Approximate values: calculated results with some random noise added.

Next is Ta(110) on ZrO2-ended BaZrO3(001) (cubic perovskite structure), where approximate r2SCAN+rVV10 with HSE06 band edges puts the Ec − EF at the interface at about 1.40 eV.
The approximate HSE06 + SOC value of the VBO (InSb − MgTe) for InSb/MgTe on InSb(110) is 1.38 eV.
The approximate HSE06 prediction for the energy of an interstitial in bulk Si relative to the main interface site of interstitial Cl at the Ge/Si(111) interface (1.95×10¹⁴ cm⁻²) (remark: another sort of site lies lower) is about 0.29 eV.
For Si migration by the interstitial mechanism in ZnTe (F-43m, zinc-blende, charge +2), we find the approximate r2SCAN ΔEm for 3D migration to be 1.1 eV.
The approximate HSE06 number for the Eb for neutral defects (positive = bound) of the Sn–Si complex (Sn_Ga–Si_Ga) in monoclinic Ga2O3 is -0.60 eV.
Next is the gallium selenide/MoSi2N4 vdW heterojunction (remark: this method failed a lab check: barrier for holes), where approximate r2SCAN+rVV10 with HSE06 band edges puts the VBO (MoSi2N4 − GaSe) at 0.1 eV.
What does approximate r2SCAN with HSE06 band edges give for the EF − Ev at the interface of Ti5Sn3 on BeTe(001) (remark: this method failed its lab check)? about 0.98 eV.
Method: approximate r2SCAN+rVV10 with HSE06 band edges; property: VBO (MoSi2N4 − ZrSSe); structure: ZrSSe on MoSi2N4 (remark: this method failed a lab check: barrier for holes); value: about 0.22 eV.
Going by approximate HSE06 + SOC, the CBO (GaAs − Al0.875Ga0.125As) for the Al0.875Ga0.125As–gallium arsenide heterointerface, strained to AlAs (110) should be -0.08 eV.
In the case of Rh Σ3(111) with substitutional Cl at one expanded GB site and substitutional F at one compressed GB site in a cell of 3 times the boundary area, the average segregation energy per defect from approximate r2SCAN is about -1.5 eV.
The energy barrier for migration along [0 0 1] for interstitial Pt diffusion in rutile GeO2 (P42/mnm, +2 charge state), according to approximate HSE06, is about 1.14 eV.
Approximate r2SCAN (VASP, relaxed, k points: 4, spin orbit: False) | Sb substituting for Si in plane 2 (site 1, 4 Si neighbors) at the a-Co0.50Si0.50/Si interface, sample 4 | electron barrier height shift | about -0.30 eV
Entry for the F–F complex (F_O–F_O) in α-SnO (P4/nmm): approximate HSE06 Eb for neutral defects (positive = bound) = about 0.01 eV.
